Machine-learning estimates, not calculations

formula  symmetry  system  method  remark  result
GaAs (gallium arsenide)  -  Cu substituting for Ga next to an interstitial Fe atom  ML-hybrid DFT (HSE06)  shallow levels aren't counted  (−/0) level's depth below the conduction band minimum 0.99 eV
ZnO (zinc oxide)  -  B substituting for Zn next to a Zn monovacancy  ML-estimated hybrid DFT (HSE06)  -  binding energy of the complex for (B_Zn-V_Zn) (q = +1) from B_Zn (q = +1) + V_Zn (q = 0) (energy cost of separating the pair) 0.75 eV
C (carbon)  #227  Co_i diffusion, diamond-cubic, 2+ charge state  estimated DFT (r2SCAN)  -  migration barrier 2.13 eV
YOF (yttrium oxyfluoride)  #166  Sb_i diffusion, rhombohedral, 1- charge state  surrogate DFT (r2SCAN)  -  migration barrier 1.22 eV
diamond cubic Si  Fd-3m  Bi on Si's site next to interstitial Cu  surrogate hybrid DFT (HSE06)  -  binding energy of the complex for (Bi_Si-Cu_i) (q = +1) from Bi_Si (q = +1) + Cu_i (q = 0) (energy cost of separating the pair) 0.02 eV
monoclinic hafnium oxide  #14  Se substituting for O next to a Hf monovacancy  estimated hybrid DFT (HSE06)  -  binding energy of the complex for (Se_O-V_Hf) (q = +2) from Se_O (q = +2) + V_Hf (q = 0) (energy cost of separating the pair) 7.02 eV
zinc-blende InP  F-43m  As on In's site next to W on In's site  ML-hybrid DFT (HSE06)  -  binding energy of the complex for (As_In-W_In) (q = +3) from As_In (q = +1) + W_In (q = +2) (energy cost of separating the pair) 0.08 eV
NiSi (nickel monosilicide)  #62  V_Si-mediated C_Si diffusion, orthorhombic  estimated DFT (r2SCAN)  -  migration barrier 1.2 eV
rutile germanium dioxide  -  Ga substituting for Ge next to an interstitial Ni atom  surrogate hybrid DFT (HSE06)  shallow levels aren't counted  (−/0) level relative to the valence band maximum 3.5 eV
zinc blende SiGe  -  S substituting for Si next to an interstitial H atom, an ordered alloy  ML-estimated hybrid DFT (HSE06)  -  binding energy of the complex for Fermi energy at mid-gap (energy cost of separating the pair) 1.14 eV
quartz (silica)  #154  C substituting for Si next to P substituting for O  ML-estimated hybrid DFT (HSE06)  -  binding energy of the complex for (C_Si-P_O) (q = +1) from C_Si (q = 0) + P_O (q = +1) (energy cost of separating the pair) 2.9 eV
corundum (alumina)  -  Ba substituting for Al next to Ge substituting for Al  ML-estimated hybrid DFT (HSE06)  -  binding energy of the complex for neutral defects (energy cost of separating the pair) 5.22 eV
SiC (silicon carbide)  #186  W_i diffusion, 4H, 2+ charge state  surrogate DFT (r2SCAN)  -  migration barrier 2.33 eV
monoclinic gallium oxide  -  Ga monovacancy next to a Ga monovacancy  ML-hybrid DFT (HSE06)  -  binding energy of the complex for neutral defects (energy cost of separating the pair) 1.65 eV
CuAu-I ordered InGaAs2  #115  Ca substituting for Ga next to Nb substituting for Ga, an ordered alloy  ML-estimated hybrid DFT (HSE06)  -  binding energy of the complex for (Ca_Ga-Nb_Ga) (q = -1) from Ca_Ga (q = -1) + Nb_Ga (q = 0) (energy cost of separating the pair) 0.07 eV
WSe2 (tungsten diselenide)  #194  Cr_i diffusion, bulk 2H, 1+ charge state  ML-predicted DFT (r2SCAN)  -  migration barrier 0.94 eV
2H-WS2  P63/mmc  Be on W's site next to Be on W's site  ML-predicted hybrid DFT (HSE06)  -  binding energy of the complex for (Be_W-Be_W) (q = -3) from Be_W (q = -2) + Be_W (q = -1) (energy cost of separating the pair) -0.01 eV
BeO (beryllium oxide)  #186  Ru_i diffusion, wurtzite, 2+ charge state  ML-estimated hybrid DFT (HSE06)  -  migration barrier 2.25 eV
sphalerite (zinc sulfide)  -  S-on-Zn antisite next to Y substituting for Zn  ML-predicted hybrid DFT (HSE06)  -  binding energy of the complex for neutral defects (energy cost of separating the pair) 1.74 eV
cubic boron arsenide  #216  C substituting for B next to Na substituting for B  ML-predicted hybrid DFT (HSE06)  -  binding energy of the complex for neutral defects (energy cost of separating the pair) 1.84 eV
β-silicon nitride  #176  Ba substituting for Si next to P substituting for Si  ML-hybrid DFT (HSE06)  shallow levels aren't counted  (3−/−) level relative to the valence band maximum 4.86 eV
MgO (magnesium oxide)  -  V_Mg-mediated Fe_Mg diffusion, neutral charge state  ML-estimated DFT (r2SCAN)  -  migration barrier 2.62 eV
HfZrO4 (HZO)  #7  Ga substituting for O next to Sc substituting for Hf, an ordered alloy  estimated hybrid DFT (HSE06)  shallow levels aren't counted  (−/0) level relative to the valence band maximum 3.32 eV
cubic boron nitride  -  Be substituting for B next to P substituting for N  surrogate hybrid DFT (HSE06)  -  binding energy of the complex for neutral defects (energy cost of separating the pair) 1.15 eV
GaN (gallium nitride)  -  Ni substituting for Ga next to an interstitial F atom  ML-predicted hybrid DFT (HSE06)  -  binding energy of the complex for (Ni_Ga-F_i) (q = +1) from Ni_Ga (q = 0) + F_i (q = +1) (energy cost of separating the pair) 0.74 eV
Ru  P63/mmc  F migration by the vacancy mechanism, hcp, on Ru's site, paired with a vacancy of Ru  ML-estimated DFT (r2SCAN)  -  migration barrier 1.49 eV
diamond-cubic Ge  Fd-3m  Pd on Ge's site next to interstitial H  ML-predicted hybrid DFT (HSE06)  -  binding energy of the complex for Fermi energy at the conduction band edge (energy cost of separating the pair) 0.98 eV
hafnon (hafnium silicate)  -  Ge substituting for Hf next to an interstitial H atom  ML-estimated hybrid DFT (HSE06)  shallow levels aren't counted  (−/+) level relative to the valence band maximum 4.13 eV
molybdenite (molybdenum disulfide)  #194  Be substituting for Mo next to Li substituting for Mo  estimated hybrid DFT (HSE06)  -  binding energy of the complex for (Be_Mo-Li_Mo) (q = -3) from Be_Mo (q = -2) + Li_Mo (q = -1) (energy cost of separating the pair) 0.37 eV
c-indium oxide  -  N substituting for O next to Nb substituting for In  surrogate hybrid DFT (HSE06)  -  binding energy of the complex for (N_O-Nb_In) (q = +5) from N_O (q = +3) + Nb_In (q = +2) (energy cost of separating the pair) -1.61 eV
CaF2 (calcium fluoride)  #225  N substituting for F next to N substituting for F  ML-predicted hybrid DFT (HSE06)  shallow levels aren't counted  (2+/3+) level relative to the valence band maximum 1.47 eV
cubic yttrium oxide  -  Al substituting for Y next to As substituting for O  ML-predicted hybrid DFT (HSE06)  -  binding energy of the complex for (Al_Y-As_O) (q = +3) from Al_Y (q = 0) + As_O (q = +3) (energy cost of separating the pair) 2.32 eV